{"formula": "Mg5Ag6Ge", "sg": "Immm", "case": "(001) surface", "xc": "ML-r2SCAN+rVV10", "electron work function [eV]": 4.21}
{"formula": "Mg₂InNbO₆", "sg": "R3", "case": "(3-1-21)-oriented surface, from the bulk band edges", "xc": "ML-DFT-HSE06", "ionization energy [eV]": 8.08}